Estimates, from a fitted model

# ML-estimated electrical resistivity [μΩ cm]; ML-estimated bulk modulus [GPa]
PrBNi3, 40, 136
CePtIn3.54Zn0.46, 41, 82
GeOsPr4, 220, 58
HoInSb4, 90, 50.0